# Properties predicted by machine learning for materials that may not exist (not calculations)

O₈Sr₂Ti₃ (C2/m), N_O, in the growth regime where the defect forms most readily by ML-r2SCAN with HSE06 band edges (remark: further charges may be stable) → E_form (EF at midgap) 1.9 eV
Hg3(BiO3)P (P63/mmc), O on P's site by ML-DD-RSH-CAM (remark: further charges may be stable) → E(+/0) - E_VBM 0.9 eV
Rh₁₂Sb₇Y₂ (P-1) by ML-r2SCAN → plasma frequency 2.0 eV
Li2Ni3O6 (P-1) by ML-r2SCAN+U → electron effective mass m* 2.2 m_e
Al₃Ca (210) surface (Pm-3m) by ML-r2SCAN → WF 3.5 eV
AlPt₃Y₂ (P6₃/mmc) by ML-r2SCAN → ΔHf -1.3 eV/atom
CeAuIn (P-62m) by ML-r2SCAN → plasma frequency 2.2 eV
ScVO₄(100)/ScF₃(100) heterointerface by ML-r2SCAN+rVV10 with HSE06 band edges → VBO (ScVO₄ − ScF₃) 2.4 eV
1T-TaSe₂–1L-BiOBr interface by ML-r2SCAN+rVV10 with HSE06 band edges (remark: this method failed a lab check) → n-type Schottky barrier height 0.2 eV
F₂O₇Pr₂Ta₂ (C2/m) by ML-r2SCAN (remark: 4f levels left out) → estimated energy gap 4.0 eV
a-Mo₂₈Ta₅₃W₁₉ by ML-r2SCAN (remark: a learned potential made the glass; the modulus is about 15% above a fully relaxed glass's) → elastic modulus 162 GPa
HfNi₂Sc₃ (P4mm) by ML-r2SCAN → shear modulus G 42 GPa
amorphous Si66H16B18 at 1.937 g/cm³ by ML-r2SCAN+rVV10 (remark: a learned potential made the glass) → elastic modulus 82 GPa
C₄Ta₄Ti (Pm) by ML-r2SCAN → bulk modulus 277 GPa
Si(001)/LaS interface, with segregated Ti by ML-r2SCAN → areal energy density of the interface 0.7 J/m^2
Ti3Nb on amorphous ZrO2 by ML-r2SCAN (remark: a learned potential made the glass; this method failed a lab check) → effective work function (EWF) 3.8 eV